Estimated by a model fitted to DFT

AlB2-type ThNi2(10-10) with a hexagonal NiSb(10-11) overlayer was studied in ML-predicted r2SCAN+rVV10, where its work of separation equals 3.11 J/m².
Within ML-predicted r2SCAN+rVV10, hexagonal MgB2(10-11) with a cubic Laves phase YNi2(111) overlayer is found to have a work of separation of 3.12 J/m².